Surrogate-model predictions

baddeleyite-type HfO2, Zr on Hf's site next to interstitial H by ML-estimated HSE06 (remark: shallow levels aren't counted) => distance of the +1/-1 level below the conduction band 1.69 eV
HfZrO4 (Pc), complex of the K_Hf substitutional defect and the Cd_Zr substitutional defect at nearest-neighbour separation, an ordered alloy by ML-HSE06 => neutral-state association energy 1.2 eV
diamond, interstitial O atom adjacent to substitutional Pt on the C site by ML-estimated HSE06 => binding energy (positive if they attract) (Pt_C(0) + O_i(0) → Pt_C–O_i(0)) 2.52 eV
β-Si3N4, Sr-on-Si substitution adjacent to substitutional Si on the N site by ML-HSE06 (remark: shallow levels aren't counted) => transition level above valence band (+2/+1) 1.37 eV
zinc-blende ZnS (F-43m), complex of substitutional Sn on the Zn sublattice and Sn at a Zn site by estimated HSE06 => energy lowering upon pairing, Sn_Zn(0) + Sn_Zn(0) → Sn_Zn–Sn_Zn(0) 0.46 eV
zinc-blende GaP, As_P substitution next to Cd substituting for Ga by surrogate HSE06 => binding energy (positive if they attract) (As_P(0) + Cd_Ga(-1) + h⁺ → As_P–Cd_Ga(0)) 0.12 eV
zinc-blende InP, nearest-neighbour configuration of one Fe atom in place of a host In atom and Se on the P sublattice by ML-predicted HSE06 (remark: shallow levels aren't counted) => (+1/0) level measured from the valence band maximum 0.24 eV
α-Al2O3, complex of C substituting for O and interstitial N by ML-estimated HSE06 (remark: shallow levels aren't counted) => energy of the +1/0 transition above the valence band top 3.93 eV